Estimates only: a machine-learned model predicted what each named method would give, and no value below is a calculation or measurement. Some random noise has been added.

Estimated relaxed work of separation for the Ir(111)/RuO2(110) (rutile structure) interface with 8.9 atoms/nm² of Ti (remark: not checked against measurements) (estimated r2SCAN): 3.3 J/m².
The estimated r2SCAN+rVV10 functional places the relaxed work of adhesion for In(101) deposited over C at a dose of 4.6e14 cm^-2 on C-ended WC(0001) (tungsten carbide structure) (remark: this method has passed no lab check, and failed one on pairs that react) at 1.6 J/m2.
Applied to NiAl(110) on Ta2C(01-12) (anti-CdI2 structure) with N at an areal density of 5.9 nm^-2 trapped beneath the film (remark: not checked against measurements), estimated r2SCAN gives the work of separation as about 1.1 J/m².
Checked the estimated r2SCAN relaxed interfacial work of separation for the RuAl(110)-on-rock salt-type TiC(001) interface carrying N at a coverage of 1/4 ML (remark: not checked against measurements) and got 2.31 J/m2.
According to estimated r2SCAN+rVV10, the separation energy per unit area (after relaxation, impurity kept on the side that minimizes the energy) for Ta(110) in contact with AlF3(10-10) (rhombohedral trifluoride structure) across an interface containing 1.3e15 atoms/cm² of P (remark: this method failed a lab check: a work of adhesion's change between two substrates) equals 0.32 J/m2.
For the work of separation after relaxation of the Mo(110)-on-LaScO3(010) (orthorhombic perovskite structure) interface carrying 4.6 atoms of C per square nanometre (remark: not checked against measurements), estimated r2SCAN yields 0.9 J/m2.
If estimated r2SCAN is used for the Nb(110)/tetragonal zirconia-type ZrO2(101) boundary decorated with B at 1 monolayer coverage (remark: not checked against measurements), the resulting relaxed work of adhesion is about 1.43 J/m².
For Zn(0001) on B-ended CuAl2-type W2B(001) with an amount of N equivalent to 0.40 ML trapped beneath the film (remark: this method has passed no lab check, and failed one on pairs that react), estimated r2SCAN+rVV10 gives the separation energy per unit area (after relaxation, impurity kept on the side that minimizes the energy) as 1.06 J/m².
